Rough figures, taken from calculations and perturbed at random

Within approximate DFT (r2SCAN), migration of the boron interstitial in TaN (P-6m2) (WC-type) is found to have an Em in the (0 0 1) plane of 0.55 eV. Migration of the calcium interstitial in AlAs (charge state +2) was studied in approximate DFT (r2SCAN), where its barrier to long-range migration in three dimensions equals 1.57 eV. Migration of the chromium interstitial in SiO2 (P3_221) (α-quartz, charge state 0, unpaired electrons: 4) was studied in approximate DFT (r2SCAN), where its migration barrier along [0 0 1] equals 1.24 eV. Within approximate DFT (r2SCAN), Si migration by the vacancy mechanism in Al (Fm-3m) (fcc, on Al's site, paired with a vacancy of Al) is found to have a barrier to long-range migration in three dimensions of 0.37 eV. Within approximate DFT (r2SCAN), C migration by the vacancy mechanism in Ge (Fd-3m) (diamond-cubic, on Ge's site, paired with a vacancy of Ge, charge -2) is found to have a barrier to long-range migration in three dimensions of 1.75 eV. Vacancy-mediated rhenium diffusion on the nickel sublattice in NiSi2 (Fm-3m) (fluorite-type) was studied in approximate DFT (r2SCAN) (remark: The final single points moved r2SCAN's barrier by +0.30 eV, so it depends on the k-points, or on which electronic state a run finds; In r2SCAN the search met a form with two or more host atoms on other elements' sites, 2.6 eV under the path's top; The r2SCAN search in 96 sites also met a path whose top is at only about 2.8 eV), where its barrier to long-range migration in three dimensions equals 4.88 eV. Migration of the zirconium interstitial in BN (F-43m) (zinc-blende, charge state +4) was studied in approximate DFT (r2SCAN) (remark: In r2SCAN a form with the displaced host atom further from the guest, or the host further rearranged, lies up to 0.6 eV below the lowest compact form), where its barrier to long-range migration in three dimensions equals 3.67 eV. Within approximate DFT (r2SCAN), vacancy-mediated zirconium diffusion on the indium sublattice in In2O3 (Ia-3) (bixbyite, charge state -2) is found to have a barrier to long-range migration in three dimensions of 2.68 eV. Within approximate hybrid DFT (HSE06), migration of the sulfur interstitial in HfSiO4 (I4_1/amd) (zircon-type, charge state -2) (remark: In r2SCAN a form with the displaced host atom further from the guest, or the host further rearranged, lies up to 0.7 eV below the lowest compact form) is found to have a migration barrier along [0 0 1] of 0.95 eV. Vacancy-mediated niobium diffusion on the zirconium sublattice in ZrO2 (P2_1/c) (monoclinic, charge state -3) was studied in approximate hybrid DFT (HSE06), where its migration barrier along [0 0 1] equals 3 eV. Within approximate DFT (r2SCAN), vacancy-mediated manganese diffusion on the titanium sublattice in TiN is found to have a barrier to long-range migration in three dimensions of 3.14 eV. Migration of the calcium interstitial in GaN (charge state +2) was studied in approximate DFT (r2SCAN), where its Em in the (0 0 1) plane equals 1.72 eV. Within approximate DFT (r2SCAN), vacancy-mediated copper diffusion on the ruthenium sublattice in Ru is found to have a barrier to long-range migration in three dimensions of 2.33 eV. Migration of the zinc interstitial in MoS2 (P6_3/mmc) (bulk 2H, charge state +2) was studied in approximate DFT (r2SCAN), where its Em in the (0 0 1) plane equals 0.67 eV. Migration of the molybdenum interstitial in InP (charge state +1, unpaired electrons: 5) was studied in approximate DFT (r2SCAN) (remark: The test that the top is a first-order saddle didn't settle), where its barrier to long-range migration in three dimensions equals 0.79 eV. Within approximate DFT (r2SCAN), migration of the germanium interstitial in BAs (F-43m) (zinc-blende, charge state +2) (remark: In r2SCAN a form with the displaced host atom further from the guest, or the host further rearranged, lies up to 0.7 eV below the lowest compact form) is found to have a barrier to long-range migration in three dimensions of 1.47 eV. Within approximate DFT (r2SCAN), migration of the silicon interstitial in GeO2 (P3_121) (α-quartz, charge state +4) (remark: The lowest form's or the saddle's largest moves, in the smaller cell and then in HSE06, add up to over 0.8 Å, so HSE06's value is less sure) is found to have a migration barrier along [0 0 1] of 1.08 eV. Within approximate DFT (r2SCAN), As migration by the interstitial mechanism in La2O3 (P-3m1) (hexagonal, charge -1) (remark: The lowest form's or the saddle's largest moves, in the smaller cell and then in HSE06, add up to over 0.8 Å, so HSE06's value is less sure) is found to have an Em in the (0 0 1) plane of 0.32 eV. Within approximate DFT (r2SCAN), migration of the silver interstitial in Y3Al5O12 (Ia-3d) (garnet, charge state +1) is found to have a barrier to long-range migration in three dimensions of 0.45 eV. Within approximate DFT (r2SCAN), B migration by the vacancy mechanism in CoSi2 (Fm-3m) (fluorite-type, on Si's site, paired with a vacancy of Si) is found to have a barrier to long-range migration in three dimensions of 2.12 eV. Within approximate hybrid DFT (HSE06), Si migration by the interstitial mechanism in ZnTe (F-43m) (zinc-blende, charge +2) is found to have a barrier to long-range migration in three dimensions of 0.91 eV. Ga migration by the vacancy mechanism in AlN (P63mc) (wurtzite, on Al's site, paired with a vacancy of Al, charge -3) was studied in approximate hybrid DFT (HSE06), where its Em in the (0 0 1) plane equals 1.81 eV. Migration of the tin interstitial in TiO2 (P4_2/mnm) (rutile, charge state +4) was studied in approximate DFT (r2SCAN), where its migration barrier along [1 0 0] equals 1.62 eV. Migration of the arsenic interstitial in Ga2O3 (C2/m) (β-phase, charge state +3) was studied in approximate DFT (r2SCAN), where its migration barrier along [0 1 0] equals 0.38 eV.